These calculated values have been blurred a little, so none is exact.

For face-centered cubic Rh(111) grown on hexagonal Sc5Si3(0001), the work of separation expected from approximate r2SCAN+rVV10 is about 4.21 J/m².
For orthorhombic SrSnO3(001) grown on orthorhombic Sc2Te3(001), the approximate r2SCAN+rVV10 work of separation is about 1.67 J/m².
Estimated work of separation for cubic LaP(100) grown on monoclinic HfS3(001) (approximate r2SCAN+rVV10): 0.6 J/m².
Question: For the Al(111)/MgO(001) (rock salt structure) interface (remark: this method failed a lab check: a work of adhesion's change between two substrates), what is the work of separation in approximate r2SCAN+rVV10? Answer: about 0.7 J/m².
Based on approximate r2SCAN+rVV10, the work of separation for orthorhombic GeSe(100) grown on rhombohedral ZrCl2(0001) is estimated at 0.17 J/m².
Using approximate r2SCAN+rVV10, we find that the work of separation for Cu(111) on BaO-ended BaSnO3(001) (cubic perovskite structure) (remark: this method failed a lab check: a work of adhesion's change between two substrates) is 0.65 J/m².
Within the approximate r2SCAN+rVV10 approximation, the work of separation for Pm-3m TmTl(110) on Pmn21 WTe2(001) takes the value 0.78 J/m².
Result for P3121 Se(10-10) on I-4 BPO4(100), approximate r2SCAN+rVV10 level, work of separation: 0.15 J/m².
The predicted work of separation for orthorhombic CaSO4(010) grown on orthorhombic BaBr2(100), using approximate r2SCAN+rVV10, is about 0.49 J/m².
This section concerns the K(110)/ScN(001) (rock salt structure) interface (remark: this method failed its lab check), whose work of separation in approximate r2SCAN+rVV10 is about 0.4 J/m².
Within the approximate r2SCAN+rVV10 approximation, the work of separation for tetragonal NbAs(001) grown on cubic Cu3TaSe4(100) (remark: this method failed a lab check: work of separation) takes the value 1.92 J/m².
At the approximate r2SCAN+rVV10 level, the work of separation for cubic Cu3TaS4(110) grown on orthorhombic K2SO4(001) is about 0.9 J/m².
